Compound, Symmetry, Functional, Result
SrMoHf4, P4/mmm, ML-DFT (r2SCAN), position of the reflectivity dip 494 nm
Ag4Pd2Ca, Pmmn, ML-DFT (r2SCAN), N(E_F) 0.294 per eV per atom